Approximate values from a learned model for known or invented materials (not first-principles results)

LaTi$_{2}$C$_{3}$(0001) surface (space group P$\bar{3}$m1, #164) | ML-r2SCAN meta-GGA | surface energy per unit area 1.18 J/m²
La$_{2}$PdZn$_{3}$Ga$_{4}$ (space group P$\bar{4}$m2, #115) | ML-HSE06 hybrid DFT | predicted E$_{g}$ 0.00 eV